Surrogate-model predictions

Q: What does ML-predicted r2SCAN+rVV10 give for F-43m AlP(110) on R-3m NaYS2(10-11)?
A: The separation work is 0.78 J m-2.

Task: estimate the ML-predicted r2SCAN+rVV10 result for ScAl₃(111) [Pm-3m] deposited on Ti₃AlN(100) [Pm-3m].
Answer: separation work 2.52 J m-2

Task: estimate the ML-predicted r2SCAN+rVV10 result for NiSi₂(110) [Fm-3m] deposited on Ba₂ZnO₃(001) [C2/c] (remark: this method failed a lab check: work of separation).
Answer: separation work 1.18 J m-2

Q: What does ML-predicted r2SCAN+rVV10 give for Rh(100) [Fm-3m] deposited on CoSi(100) [P2₁3]?
A: The separation work is 4.55 J m-2.